Formula	Symmetry	Theory	Result
Li3La2PN4	P21/m	ML-r²SCAN	ε∞ (r2SCAN) 7.3
orthorhombic Rb₃Sr₂V₅Ge₄O₂₂	#72	ML-r2SCANh	optical dielectric constant 3.3
MgAs2O4	I41/a	ML-PBEsol+U	optical dielectric constant 3.7
hexagonal CaMg₄Te₅	#194	ML-HSEsol	optical dielectric constant 7.1